Compound  Theory  Remark  n-SBH [eV]
Ga on ZnO(0001̄)  ML-r2SCAN with HSE06 band edges  this method failed a lab check  -0.28
TiNi₃ on c-BN(110)  ML-r2SCAN with HSE06 band edges  this method failed a lab check  3.13